Estimated by a model fitted to DFT

Q: What does ML-predicted r2SCAN+rVV10 give for Ti2InN(0001) deposited on ZrS(001)?
A: The ideal work of separation (W_sep) is 2.98 J/m^2.

Task: estimate the ML-predicted r2SCAN+rVV10 result for Ti2AlN(0001) deposited on Ti2C(111).
Answer: ideal work of separation (W_sep) 5.54 J/m^2

Task: estimate the ML-predicted r2SCAN+rVV10 result for Im-3m Nb(110) on Fm-3m CaSe(100) (remark: this method failed a lab check: work of separation).
Answer: ideal work of separation (W_sep) 1.1 J/m^2

Q: What does ML-predicted r2SCAN+rVV10 give for CuS(0001) deposited on YI3(0001) (remark: this method failed a lab check: work of separation)?
A: The ideal work of separation (W_sep) is 0.32 J/m^2.

Q: What does ML-predicted r2SCAN+rVV10 give for PdGe(111) deposited on RbDyO2(10-11) (remark: this method failed a lab check: work of separation)?
A: The ideal work of separation (W_sep) is 1.27 J/m^2.

Task: estimate the ML-predicted r2SCAN+rVV10 result for ScGe2(010) deposited on BaCO3(001) (remark: this method failed a lab check: work of separation).
Answer: ideal work of separation (W_sep) 0.68 J/m^2

Task: estimate the ML-predicted r2SCAN+rVV10 result for MnGa(001) deposited on LiPd(0001).
Answer: ideal work of separation (W_sep) 3.53 J/m^2

Task: estimate the ML-predicted r2SCAN+rVV10 result for Fdd2 Y3Ge5(001) on P6/mmm AlB2(10-11).
Answer: ideal work of separation (W_sep) 1.79 J/m^2

Q: What does ML-predicted r2SCAN+rVV10 give for Pd16S7(110) deposited on CuAl(11-2)?
A: The ideal work of separation (W_sep) is 3.28 J/m^2.

Task: estimate the ML-predicted r2SCAN+rVV10 result for TiIr3(110) deposited on Ru(10-10).
Answer: ideal work of separation (W_sep) 5.1 J/m^2

Task: estimate the ML-predicted r2SCAN+rVV10 result for PdAs2(111) deposited on Sb(0001).
Answer: ideal work of separation (W_sep) 1.03 J/m^2

Task: estimate the ML-predicted r2SCAN+rVV10 result for Pt(110) deposited on Ni3C(10-14).
Answer: ideal work of separation (W_sep) 4.3 J/m^2

Task: estimate the ML-predicted r2SCAN+rVV10 result for Mo2C(101) deposited on PtSi(100).
Answer: ideal work of separation (W_sep) 3.81 J/m^2

Task: estimate the ML-predicted r2SCAN+rVV10 result for BaPd(111) deposited on Al2Ge2O7(100) (remark: this method failed a lab check: work of separation).
Answer: ideal work of separation (W_sep) 2.29 J/m^2

Q: What does ML-predicted r2SCAN+rVV10 give for P4/nmm TaMoN(001) on P42/ncm AuI(001) (remark: this method failed a lab check: work of separation)?
A: The ideal work of separation (W_sep) is 0.65 J/m^2.

Q: What does ML-predicted r2SCAN+rVV10 give for Co2Si(100) deposited on TiSb2(101)?
A: The ideal work of separation (W_sep) is 3.56 J/m^2.